Estimates for ideal, clean interfaces

With ML-r2SCAN+rVV10, we obtain for the cubic LaRh2(110)/hexagonal LaCu2(10-11) interface a work of separation of 2.8 J/m².
With ML-r2SCAN+rVV10, we obtain for the cubic LaZn(110)/anti-ThCr2Si2-type Gd2BiO2(001) interface a work of separation of 2.2 J/m².
Calculations on F-43m NiMnSb(111) on P63/mmc Os(10-10) with ML-r2SCAN+rVV10 yield a work of separation of 4.4 J/m².
With ML-r2SCAN+rVV10, we obtain for the tetragonal CoPt(101)/orthorhombic CaTi2O4(010) interface a work of separation of 2.3 J/m².
Calculations on the cubic LaS(100)/1T-PtTe2(0001) interface with ML-r2SCAN+rVV10 yield a work of separation of 1.1 J/m².
With ML-r2SCAN+rVV10, we obtain for the orthorhombic GeS(100)/hexagonal CuAlO2(10-10) interface a work of separation of 0.4 J/m².
Calculations on the cubic LaSe(100)/orthorhombic AuSn4(010) interface with ML-r2SCAN+rVV10 yield a work of separation of 1.4 J/m².
Calculations on the δ-Ni2Si(100)/tetragonal WSi2(001) interface with ML-r2SCAN+rVV10 yield a work of separation of 4.4 J/m².
Calculations on the fcc Co(111)/orthorhombic Ru2Si(010) interface with ML-r2SCAN+rVV10 yield a work of separation of 4.5 J/m².
Calculations on the bcc Na(110)/tetragonal V8N(100) interface with ML-r2SCAN+rVV10 yield a work of separation of 1.3 J/m².
Calculations on Fm-3m ZrB12(111) on Fm-3m ScS(100) with ML-r2SCAN+rVV10 yield a work of separation of 3.1 J/m².
With ML-r2SCAN+rVV10, we obtain for the hexagonal LaZn5(0001)/delafossite PtCoO2(0001) interface a work of separation of 5.2 J/m².
With ML-r2SCAN+rVV10, we obtain for Fm-3m GeTe(110) on R-3m CuAlO2(01-12) a work of separation of 0.6 J/m².
With ML-r2SCAN+rVV10, we obtain for Pm-3m BaMoO3(100) on Pnma CoB(210) a work of separation of 2.3 J/m².
With ML-r2SCAN+rVV10, we obtain for the tetragonal FePt(101)/cubic TbHg(111) interface a work of separation of 3.1 J/m².
With ML-r2SCAN+rVV10, we obtain for the ZrC(001)–Ag(111) interface (remark: this method has passed no lab check, and failed one on pairs that react) a work of separation of 1.6 J/m².